Predictions of a model fitted to DFT for known or invented materials

At the ML-r²SCAN level, W2B on AlSb(001) shows an interfacial energy γ of 1.87 J/m2.

According to ML-r²SCAN, Cs2LiSi2Sb4 (space group No. 38) (evaluated at temperature T = 300 K) has an isotopically pure lattice thermal conductivity of 0.44 W/mK.

According to ML-r2SCAN+rVV10, Zr0.52Si0.48O1.357N0.429 glass (remark: a learned potential made the glass) has a density of 4.17 g/cm^3.

According to ML-r²SCAN, the NiSO3·5H2O (110) surface (space group No. 1) (from the bulk band edges) has a valence band maximum below the vacuum level of 6.24 eV.

According to ML-HSE, As2Se2S (space group No. 166) has an estimated energy gap of 0.91 eV.

According to ML-r²SCAN, a-SiO2/(Sc,Al)Ox/a-HfO2 (Sc:Al = 75:25 in the interlayer) (remark: a learned potential made the glass; this method failed a lab check; the HfO2 is largely crystalline) has a change in threshold voltage of -0.073 V.

At the ML-HSE level, ordered Mg0.5Zn0.5O (space group No. 62) shows an electronic contribution to the dielectric constant of 3.47.

At the ML-r2SCAN+D3 level, Si10As33Te33Se24 glass (remark: a learned potential made the glass) shows an energy of formation (E_form) of -0.01 eV/atom.

According to ML-HSE, Nd3AlSiSe7 (space group No. 173) (remark: 4f levels left out) has an estimated energy gap of 2.01 eV.

According to ML-r²SCAN, a-SiO2 with a Sr3Ir overlayer (remark: a learned potential made the glass; this method failed a lab check) has an effective work function of the metal on the dielectric of 2.86 eV.

At the ML-r²SCAN level, La2P3N7 (space group No. 113) shows an electronic contribution to the dielectric constant of 5.17.

According to ML-r2SCAN+rVV10, P41212 TeO2(101) on Ia-3 La2O3(110) (remark: this method failed a lab check) has a work per unit area to separate the interface into two free surfaces of 1.27 J/m2.

At the ML-r2SCAN+rVV10 with HSE06 band edges level, the Au(110)/BiOBr monolayer junction (remark: this method failed a lab check) shows an n-type Schottky barrier height of -0.28 eV.

At the ML-r²SCAN level, a neutral Ge vacancy in Er2RhGe3 (space group P63/mmc) (Ge-rich) shows a formation energy E_f of 1.99 eV.

At the ML-r2SCAN+U level, SrMnAsO6 (space group No. 149) (remark: without LO-TO splitting) shows a highest-frequency Γ mode without LO–TO splitting of 697 cm⁻¹.

At the ML-HSE06 + SOC level, the HgxZn1−xSe (x = 0.3125)/In0.0625Ga0.9375As0.375Sb0.625 interface, (001) orientation, at the in-plane lattice constant of InP (remark: this method failed a lab check) shows a valence-band edge of Hg0.3125Zn0.6875Se above that of In0.0625Ga0.9375As0.375Sb0.625 of -1.05 eV.